## monoclinic La3Fe3Co9Sn3Au8 in P21/m
ML-DFT-r2SCAN results
Poisson's coefficient ν: 0.35

## monoclinic TlSeO2F in P21/m
ML-r²SCAN+rVV10 results
Poisson's coefficient ν: 0.32

## Sr2Rh4CdSi3 in P-4m2
ML-DFT-r2SCAN results
Poisson's coefficient ν: 0.33

## half-Heusler LiInSi
ML-DFT-r2SCAN results
Poisson's coefficient ν: 0.19

## La6Ce4Co10Au15 in P4/mmm
ML-DFT-r2SCAN results
Poisson's coefficient ν: 0.36

## monoclinic Fe3As4P2Pt3O24 in C2/c
ML-DFT-r2SCAN results
Poisson's coefficient ν: 0.29

## orthorhombic SrRhPt in Imma
ML-DFT-r2SCAN results
Poisson's coefficient ν: 0.30

## orthorhombic Mg3RhB24 in Cmmm
ML-DFT-r2SCAN results
Poisson's coefficient ν: 0.21

## Ba(OH)2 in Pnma
ML-DFT-r2SCAN results
Poisson's coefficient ν: 0.30

## rhombohedral Ba7Rh(HgO3)6 in R-3
ML-DFT-r2SCAN results
Poisson's coefficient ν: 0.35

## rhombohedral AuCrSe2 in R-3m
ML-DFT-r2SCAN results
Poisson's coefficient ν: 0.35

## Pd6Cu2In in Fmmm
ML-DFT-r2SCAN results
Poisson's coefficient ν: 0.37

## orthorhombic ZrVMo in Imma
ML-DFT-r2SCAN results
Poisson's coefficient ν: 0.38

## hexagonal HoSc2 in P63/mmc
ML-DFT-r2SCAN results
Poisson's coefficient ν: 0.24

## tetragonal Rh3VZn2 in P4/mmm
ML-DFT-r2SCAN results
Poisson's coefficient ν: 0.33

## MgZnRuS4 in P1
ML-DFT-r2SCAN results
Poisson's coefficient ν: 0.30